# Estimates from a network trained on simulations for known or invented materials (not first-principles results)

When CaAl4Se7(110) surface in No. 31 (from the bulk band edges) is calculated with ML-HSE06, the valence band maximum below the vacuum level is 6.86 eV.
When LiBaAlP2(100) surface in No. 12 (from the bulk band edges) is calculated with ML-r2SCAN, the valence band maximum below the vacuum level is 3.35 eV.
We ran ML-r2SCAN+U on CaSn(BO3)2(10-11) surface in No. 148 (from the bulk band edges) and found that its valence band maximum below the vacuum level is 7.56 eV.
We ran ML-HSE06 on the (111) surface of Be3Ti2O7 in Cmc21 (from the bulk band edges) and found that its valence band maximum below the vacuum level is 8.27 eV.
When the (001) surface of FePtInO5 in P2/m (from the bulk band edges) is calculated with ML-HSE06, the valence band maximum below the vacuum level is 7.23 eV.
When the (001) face of Y(C2N3)(CN2) in No. 62 (from the bulk band edges) is calculated with ML-r2SCAN, the valence band maximum below the vacuum level is 6.84 eV.
When the (010) surface of Al2SnO4 in Ama2 (from the bulk band edges) is calculated with ML-HSE06, the valence band maximum below the vacuum level is 7.14 eV.
When the (100) surface of Sr2In5N5 in Pnma (from the bulk band edges) is calculated with ML-HSE06, the valence band maximum below the vacuum level is 3.91 eV.
We ran ML-r2SCAN on InMg4Ir2H13(10-11) surface in No. 194 (from the bulk band edges) and found that its valence band maximum below the vacuum level is 4.79 eV.
We ran ML-HSE06 on Sr5Si2N6(11-1) surface in No. 15 (from the bulk band edges) and found that its valence band maximum below the vacuum level is 2.40 eV.
When CuGa2InTe2(100) surface in No. 119 (from the bulk band edges) is calculated with ML-r2SCAN+rVV10, the valence band maximum below the vacuum level is 4.44 eV.
We ran ML-r2SCAN+U on TlCoF3(11-20) surface in No. 167 (from the bulk band edges) and found that its valence band maximum below the vacuum level is 6.50 eV.
When TlAlAs2S5(-111) surface in No. 1 (from the bulk band edges) is calculated with ML-HSE06, the valence band maximum below the vacuum level is 6.33 eV.
We ran ML-HSE06 on K2Au2SnS4(1-10) surface in No. 2 (from the bulk band edges) and found that its valence band maximum below the vacuum level is 5.39 eV.
When Ba2NdAsO6(010) surface in No. 14 (from the bulk band edges) is calculated with ML-r2SCAN (remark: 4f levels left out), the valence band maximum below the vacuum level is 5.90 eV.
When In3Si3Ag3Se10S3F16(001) surface in No. 2 (from the bulk band edges) is calculated with ML-r2SCAN+rVV10, the valence band maximum below the vacuum level is 6.15 eV.
We ran ML-r2SCAN on AgAu(OH)2(11-1) surface in No. 5 (from the bulk band edges) and found that its valence band maximum below the vacuum level is 5.17 eV.
We ran ML-r2SCAN+rVV10 on AuGe16F31(210) surface in No. 6 (from the bulk band edges) and found that its valence band maximum below the vacuum level is 6.47 eV.
We ran ML-HSE06 on Tm3AlO6(310) surface in No. 36 (from the bulk band edges) (remark: 4f levels left out) and found that its valence band maximum below the vacuum level is 6.77 eV.
When Si16O31(110) surface in No. 5 (from the bulk band edges) is calculated with ML-r2SCAN, the valence band maximum below the vacuum level is 7.40 eV.
We ran ML-r2SCAN+rVV10 on the (010) surface of PaV6Si3Po2Ge3Ir6 in Ibam (from the bulk band edges) and found that its valence band maximum below the vacuum level is 4.38 eV.
When ZrSi2N4(001) surface in No. 14 (from the bulk band edges) is calculated with ML-HSE06, the valence band maximum below the vacuum level is 6.87 eV.
When Mg2SSe(010) surface in No. 8 (from the bulk band edges) is calculated with ML-HSE06, the valence band maximum below the vacuum level is 6.91 eV.
We ran ML-r2SCAN on the (010) surface of MgBe2Po3 in Cc (from the bulk band edges) and found that its valence band maximum below the vacuum level is 5.04 eV.